# Neural-network predictions (not first-principles results)

Calculations on the Fm-3m CeO2(110)/I-42m Zr3GeO8(001) heterojunction with ML-r²SCAN+rVV10 with HSE06 band edges yield a valence band offset Ev(CeO2) − Ev(Zr3GeO8) of 0.32 eV. With ML-r²SCAN+rVV10 with HSE06 band edges, we obtain for the Pm-3m ScF3(110)/Pnma CsPbBr3(010) heterojunction, lattice match 2 a valence band offset Ev(ScF3) − Ev(CsPbBr3) of -5.24 eV. Calculations on the I-42d CuGaTe2(110)/Ia-3 Sc2O3(100) heterojunction, lattice match 2 with ML-r²SCAN+rVV10 with HSE06 band edges yield a valence band offset Ev(CuGaTe2) − Ev(Sc2O3) of 3.18 eV. Calculations on Fm-3m SrO(100) on Pa-3 MgTe2(100) with ML-r²SCAN+rVV10 with HSE06 band edges yield a valence band offset Ev(SrO) − Ev(MgTe2) of -0.04 eV. Calculations on the Fm-3m MgO(100)/P4/nmm LiOH(001) heterojunction with ML-r²SCAN+rVV10 with HSE06 band edges yield a valence band offset Ev(MgO) − Ev(LiOH) of 1.07 eV. Calculations on Ibam SiSe2(100) on I41/a BaMoO4(001) with ML-r²SCAN+rVV10 with HSE06 band edges yield a valence band offset Ev(SiSe2) − Ev(BaMoO4) of 1.62 eV. Calculations on Pm-3m BaSnO3(110) on Ia-3 Y2O3(110) with ML-r²SCAN+rVV10 with HSE06 band edges yield a valence band offset Ev(BaSnO3) − Ev(Y2O3) of -0.48 eV. With ML-r²SCAN+rVV10 with HSE06 band edges, we obtain for the P-4m2 Si3Ge(112) [diamond structure (110)]/Fm-3m HfO2(111) heterojunction a valence band offset Ev(Si3Ge) − Ev(HfO2) of 3.70 eV. Calculations on the R-3c Cr2O3(0001)/P-62m SrAs(10-10) heterojunction with ML-r²SCAN+rVV10 with HSE06 band edges yield a valence band offset Ev(Cr2O3) − Ev(SrAs) of -2.84 eV. Calculations on the Cmce Bi2TeO6(010)/F-43m InP(100) heterojunction, lattice match 2 with ML-r²SCAN+rVV10 with HSE06 band edges yield a valence band offset Ev(Bi2TeO6) − Ev(InP) of -1.66 eV. Calculations on I-42d SiO2(100) on Pnma SrV2O6(100) with ML-r²SCAN+rVV10 with HSE06 band edges yield a valence band offset Ev(SiO2) − Ev(SrV2O6) of -0.34 eV. With ML-r²SCAN+rVV10 with HSE06 band edges, we obtain for P21/m ZrSe3(001) on P-31m BaSb2O6(10-12) a valence band offset Ev(ZrSe3) − Ev(BaSb2O6) of 2.27 eV. Calculations on F-43m CdS(110) on P-43m Cu3TaS4(110) with ML-r²SCAN+rVV10 with HSE06 band edges yield a valence band offset Ev(CdS) − Ev(Cu3TaS4) of -0.79 eV. Calculations on Ibam SiSe2(110) on F-43m ErNiSb(110) with ML-r²SCAN+rVV10 with HSE06 band edges (remark: 4f levels left out) yield a valence band offset Ev(SiSe2) − Ev(ErNiSb) of -2.09 eV. Calculations on the I41/a BaWO4(101)/P-3m1 SnS2(0001) heterojunction, lattice match 2 with ML-r²SCAN+rVV10 with HSE06 band edges yield a valence band offset Ev(BaWO4) − Ev(SnS2) of 0.47 eV. With ML-r²SCAN+rVV10 with HSE06 band edges, we obtain for the R-3c Ga2O3(01-12)/P4mm PbTiO3(100) heterojunction a valence band offset Ev(Ga2O3) − Ev(PbTiO3) of -1.35 eV. With ML-r²SCAN+rVV10 with HSE06 band edges, we obtain for Pn-3m Cu2O(111) on P63/mmc CuScO2(11-20) a valence band offset Ev(Cu2O) − Ev(CuScO2) of 0.58 eV. With ML-r²SCAN+rVV10 with HSE06 band edges, we obtain for the Fd-3m ZnGa2O4(111)/C2/m As2Te3(001) heterojunction a valence band offset Ev(ZnGa2O4) − Ev(As2Te3) of -2.22 eV. With ML-r²SCAN+rVV10 with HSE06 band edges, we obtain for the Pnma SrZrO3(010)/Fm-3m LiH(100) heterojunction a valence band offset Ev(SrZrO3) − Ev(LiH) of -1.78 eV. With ML-r²SCAN+rVV10 with HSE06 band edges, we obtain for the I4/mmm Ca2ZnN2(001)/P4/nmm PrOI(001) heterojunction (remark: 4f levels left out) a valence band offset Ev(Ca2ZnN2) − Ev(PrOI) of 3.43 eV. Calculations on I4/mmm Ba4As2O(001) on P41212 SiO2(100) with ML-r²SCAN+rVV10 with HSE06 band edges yield a valence band offset Ev(Ba4As2O) − Ev(SiO2) of 4.83 eV. With ML-r²SCAN+rVV10 with HSE06 band edges, we obtain for P63/mmc LiNbO2(0001) on P-3m1 CaZn2As2(0001), fit 2 a valence band offset Ev(LiNbO2) − Ev(CaZn2As2) of 0.53 eV. Calculations on the F-43m CuI(111)A/Pna21 MgSiN2(100) heterojunction, lattice match 2 with ML-r²SCAN+rVV10 with HSE06 band edges yield a valence band offset Ev(CuI) − Ev(MgSiN2) of 1.53 eV. Calculations on P-4m2 Ga2AsP(112) [zincblende (110)] on Fm-3m MgS(100), fit 2 with ML-r²SCAN+rVV10 with HSE06 band edges yield a valence band offset Ev(Ga2AsP) − Ev(MgS) of 1.46 eV.